All values below are estimates from a machine-learned model of what the named method would give, not calculations or measurements. Some random noise has been added.

For a film of Fe(110) on Ni2B(101) with B at 0.59 monolayer coverage at the interface (remark: this method has passed no lab check, and failed one on pairs that react), we find the ML-estimated r²SCAN+rVV10 relaxed work of adhesion to be 4.2 J/m^2.
For the Ag(001)-on-BeAl2O4(100) interface carrying an amount of Mn equivalent to 1/4 ML (remark: this method failed a lab check: a work of adhesion's change between two substrates), ML-estimated r²SCAN+rVV10 gives the relaxed work of separation as 2.3 J/m^2.
Estimated interfacial segregation energy (energy at the preferred interface site, taking the semiconductor interior as zero) for the Zr2Si/Si(111) heterointerface hosting a single Ta interstitial (remark: an idealized interface) (ML-estimated DFT (r2SCAN)): -2.1 eV.
Based on ML-estimated hybrid DFT (HSE06), the association energy (energy released on pairing, with all species neutral) for the Zr adatom and a single As atom replacing Se in adjacent positions in the ML MoSe2 lattice is estimated at 1.1 eV.
For the trapping energy (energy released when the neutral cluster binds one more neutral interstitial) for a vacancy with three As on neighbouring lattice sites in Si-I after capturing a single Pt interstitial, the ML-estimated hybrid DFT (HSE06) value is 3.2 eV.
If you need the relaxed work of adhesion for the interface between Al3Sc(111) and VSi-ended V3Si(001) containing an amount of Cl equivalent to 0.15 ML (remark: not checked against measurements), ML-estimated DFT (r2SCAN) gives 1.2 J/m^2.
The value we adopt for the ML-estimated hybrid DFT (HSE06) attachment energy (one extra neutral interstitial joining a neutral cluster, positive if bound) of the Mn interstitial bound to a vacancy decorated with one N on adjacent substitutional sites in diamond cubic Si (Fd-3m) is 3.25 eV.
With the ML-estimated hybrid DFT (HSE06) functional, the binding energy (positive if they attract) (between neutral defects) for the Na–Cu complex (Na_i–Cu_Ge) in zinc blende Si0.5Ge0.5 (ordered alloy) works out to 1.39 eV.
For P(Si)-O(i) in zinc-blende SiGe (an ordered alloy), the binding energy (positive if they attract) (between neutral defects) at the ML-estimated hybrid DFT (HSE06) level of theory is about 0.3 eV.
If you need the relaxed work of separation (cost per unit area of detaching the film, with the impurity on the more favourable face) for the K(110)/Hf-ended HfB2(0001) stack with Si at 13.6 atoms per nm² between the layers (remark: not checked against measurements), ML-estimated DFT (r2SCAN) gives 1.1 J/m^2.
The ML-estimated hybrid DFT (HSE06) value of the association energy (neutral pair from neutral constituents, energy cost of separating the pair) for interstitial Mo next to interstitial Pt in anatase TiO2 (I41/amd) is 0.4 eV.
If you need the pair binding energy for neutral defects (energy released on pairing) for Cl on As's site next to interstitial Fe in zinc-blende GaAs (F-43m), ML-estimated hybrid DFT (HSE06) gives 0.5 eV.
The ML-estimated r²SCAN+rVV10 functional places the relaxed work of separation for Au(111) on Mo-ended Mo3Si(001) with 7.0e14 Cl atoms per square centimetre trapped beneath the film (remark: this method has passed no lab check, and failed one on pairs that react) at 0.3 J/m^2.
Property: pair binding energy (positive = bound) for neutral pair from neutral constituents; system: the Pt_i-F_O complex in cubic indium oxide; ML-estimated hybrid DFT (HSE06) value: 0.5 eV.
With the ML-estimated hybrid DFT (HSE06) functional, the binding energy E_b for neutral pair from neutral constituents (energy released on pairing) for a silver interstitial defect neighboring a substitutional titanium dopant in diamond cubic elemental silicon (Fd-3m, cubic) works out to 2.6 eV.
Modelling interstitial Pt next to interstitial Ru in alpha-SnO (P4/nmm) with ML-estimated hybrid DFT (HSE06), one finds that the Eb (neutral defects, positive = bound) is 1.1 eV.
What does ML-estimated hybrid DFT (HSE06) give for the binding energy of the complex (positive if bound) for neutral pair from neutral constituents of B on In's site next to interstitial Ti in zinc-blende InP (F-43m)? 0.7 eV.
